Approximate values: calculated results with some random noise added.

We consider the aluminum-silicon pair ($\mathrm{Al_{Si}}$–$\mathrm{Si_{Hf}}$) in hafnon (hafnium silicate) (remark: Al_Si–Si_Hf can rearrange into a lower defect), for which the approximate HSE association energy (positive = bound) for $\mathrm{Al_{Si}}^{-1}$ + $\mathrm{Si_{Hf}}^{-2}$ ⇌ ($\mathrm{Al_{Si}}$-$\mathrm{Si_{Hf}}$)$^{-3}$ is -0.42 eV.
For the association energy (positive = bound) for $\mathrm{Ga_{Ge}}^{-1}$ + $\mathrm{Vac_{Ge}}^{-1}$ ⇌ ($\mathrm{Ga_{Ge}}$-$\mathrm{Vac_{Ge}}$)$^{-2}$ of the gallium–vacancy pair ($\mathrm{Ga_{Ge}}$–$\mathrm{Vac_{Ge}}$) in diamond-cubic germanium (#227), approximate HSE yields 0.13 eV.
Note on diffusion of oxygen-site sulfur via oxygen vacancies in rutile titanium dioxide (#136, q = +2): upper bound on the 3D migration barrier with approximate r²SCAN is 2.1 eV.
In approximate r²SCAN, the interface segregation energy with respect to a bulk-like site in Si$_{0.5}$Ge$_{0.5}$ associated with substitutional In on Ge or Si sites at the Si$_{0.5}$Ge$_{0.5}$/Si(110) interface (1.19×10¹⁴ per cm²) (remark: the alloy is an ordered stand-in) is about 0.0 eV.
The approximate r²SCAN data give the 3D migration barrier for zinc hopping between interstitial positions in zinc-blende gallium arsenide (#216, q = 0) as 1.15 eV.
